Estimates from a network trained on simulations for real and hypothetical materials (not simulated directly)

Task: estimate the ML-r2SCAN with HSE06 band edges result for the H(i) defect in ordered CaMgSn0.5Si0.5 (P4mm, #99) (in the growth that favours it most) (remark: further charges may be stable).
Answer: formation energy (E_F = E_g/2) 0.91 eV

Q: What does an ML model of the study of a defect (r2SCAN, against HSE06's band edges) give for the N(i) defect in C10H18CdO9 (C2/c, #15) (remark: further charges may be stable)?
A: The mid-gap defect formation energy in the most favourable chemical-potential limit is 3.89 eV.